Estimated by a model fitted to DFT

According to surrogate r2SCAN+rVV10, a PdAs₂(100) [Pa3̄]/FePt(001) [P4/mmm] junction has an ideal work of separation (W_sep) of 3.28 J m-2.
According to surrogate r2SCAN+rVV10, a ZrPtGe(001) [Pnma]/MgGeP₂(110) [I4̄2d] junction (remark: this method failed a lab check: work of separation) has an ideal work of separation (W_sep) of 1.82 J m-2.
At the surrogate r2SCAN+rVV10 level, a PbF₂(110) [Fm3̄m]/AlO₂H(100) [Pnma] junction shows an ideal work of separation (W_sep) of 0.48 J m-2.
At the surrogate r2SCAN+rVV10 level, a CuInTe₂(001) [I4̄2d]/SrCuAs(101̄0) [P6₃/mmc] junction shows an ideal work of separation (W_sep) of 1.21 J m-2.
According to surrogate r2SCAN+rVV10, a NbSe₂(0001) [P6₃/mmc]/Ru(0001) [P6₃/mmc] junction has an ideal work of separation (W_sep) of 2.03 J m-2.
At the surrogate r2SCAN+rVV10 level, a Na(100) [Im3̄m]/AuSn(101̄1) [P6₃/mmc] junction shows an ideal work of separation (W_sep) of 1.51 J m-2.
According to surrogate r2SCAN+rVV10, a Zn(0001) [P6₃/mmc]/YGe₃(010) [Cmcm] junction has an ideal work of separation (W_sep) of 1.93 J m-2.
According to surrogate r2SCAN+rVV10, a TiAl(001) [P4/mmm]/Ti₃SiC₂(101̄2) [P6₃/mmc] junction has an ideal work of separation (W_sep) of 4.16 J m-2.
According to surrogate r2SCAN+rVV10, a Pd₃Sn(111) [Pm3̄m]/LaRh₂(111) [Fd3̄m] junction has an ideal work of separation (W_sep) of 2.75 J m-2.
At the surrogate r2SCAN+rVV10 level, a FeNi₃(111) [Pm3̄m]/BeS(110) [F4̄3m] junction (remark: this method failed a lab check: work of separation) shows an ideal work of separation (W_sep) of 1.42 J m-2.
At the surrogate r2SCAN+rVV10 level, a Cr₂AlC(0001) [P6₃/mmc]/Zr₃O(0001) [R3̄c] junction shows an ideal work of separation (W_sep) of 4.82 J m-2.
At the surrogate r2SCAN+rVV10 level, a Xe(110) [Fm3̄m]/Zn₂SnO₄(100) [Imma] [spinel (110)] junction shows an ideal work of separation (W_sep) of 0.28 J m-2.
According to surrogate r2SCAN+rVV10, a V₆Si₅(110) [Ibam]/TaRu(101) [P4/mmm] junction has an ideal work of separation (W_sep) of 4.38 J m-2.
According to surrogate r2SCAN+rVV10, the Y(0001)–MoSi₂(110) (molybdenum disilicide type) interface (remark: this method has passed no lab check, and failed one on pairs that react) has a separation work of 3.08 J m-2.
According to surrogate r2SCAN+rVV10, a PrH₂(111) [Fm3̄m]/Hf₅Te₄(110) [I4/m] junction has an ideal work of separation (W_sep) of 1.1 J m-2.
At the surrogate r2SCAN+rVV10 level, a PbTiO₃(100) [P4mm]/Bi₄Te₃(101̄1) [R3̄m] junction shows an ideal work of separation (W_sep) of 0.31 J m-2.
At the surrogate r2SCAN+rVV10 level, a BaAg₅(101̄0) [P6/mmm]/BaSiO₃(001) [P2₁2₁2₁] junction (remark: this method failed a lab check: work of separation) shows an ideal work of separation (W_sep) of 0.99 J m-2.
According to surrogate r2SCAN+rVV10, a PtGe(011) [Pnma]/TmMg(100) [Pm3̄m] junction has an ideal work of separation (W_sep) of 3.35 J m-2.
At the surrogate r2SCAN+rVV10 level, a PdHg(110) [P4/mmm]/Ag(100) [Fm3̄m] junction shows an ideal work of separation (W_sep) of 2.05 J m-2.
According to surrogate r2SCAN+rVV10, Pa-3 PdAs2(100) on Pm-3m RuAl(100) has an ideal work of separation (W_sep) of 4.26 J m-2.
At the surrogate r2SCAN+rVV10 level, a FePt(001) [P4/mmm]/YCo₅(0001) [P6/mmm] junction shows an ideal work of separation (W_sep) of 4.41 J m-2.
According to surrogate r2SCAN+rVV10, a CoAl₂O₄(110) [Fd3̄m]/LaLuO₃(100) [Pnma] junction has an ideal work of separation (W_sep) of 2.92 J m-2.
At the surrogate r2SCAN+rVV10 level, the Ce(001)–MoO₂(100) (tugarinovite type) interface (remark: this method has passed no lab check, and failed one on pairs that react) shows a separation work of 2.96 J m-2.
At the surrogate r2SCAN+rVV10 level, the RuAl(110)–ZrN(001) (rock salt type) interface (remark: this method has passed no lab check, and failed one on pairs that react) shows a separation work of 3.02 J m-2.